ML-r2SCAN with hybrid band edges predicts that the interface between a-Ge2Sc2O7 and InGaAs2 (remark: a learned potential made the glass; this method failed a lab check) has a conduction band offset (barrier for electrons) of 2.31 eV.
ML-r2SCAN with hybrid band edges predicts that the interface between a-Mg0.7Al0.3O1.15 and GaAs (remark: a learned potential made the glass; this method failed a lab check) has a conduction band offset (barrier for electrons) of 1.75 eV.
ML-r2SCAN with hybrid band edges gives the interface between a-Ti0.6Zn0.4O1.6 and MoTe2 monolayer (remark: a learned potential made the glass; this method failed a lab check) a conduction band offset (barrier for electrons) of 0.65 eV.
ML-r2SCAN with hybrid band edges gives the interface between a-Ge0.8Si0.2O1.22N0.52 and In2AsP (remark: a learned potential made the glass; this method failed a lab check) a conduction band offset (barrier for electrons) of 2.01 eV.
ML-r2SCAN with hybrid band edges gives amorphous Si0.8Ti0.2O2 on Si (remark: a learned potential made the glass; this method failed a lab check) a conduction band offset (barrier for electrons) of 1.71 eV.
ML-r2SCAN with hybrid band edges predicts that the interface between a-Y0.6Lu0.4O1.09N0.27 and GaN (remark: a learned potential made the glass; this method failed a lab check) has a conduction band offset (barrier for electrons) of 1.04 eV.
ML-r2SCAN with hybrid band edges predicts that amorphous Nb2O5 on 4H-SiC (remark: a learned potential made the glass; this method failed a lab check) has a conduction band offset (barrier for electrons) of -0.19 eV.
ML-r2SCAN with hybrid band edges predicts that the interface between a-Ti0.9B0.1O1.95 and InAlAs2 (remark: a learned potential made the glass; this method failed a lab check) has a conduction band offset (barrier for electrons) of 0.42 eV.